Estimated by a model fitted to DFT

Compound; Functional; Work of separation (WoS) [J/m^2]
arsenic pentoxide (100)/gold(I) bromide (001) junction; estimated r2SCAN+rVV10; 0.3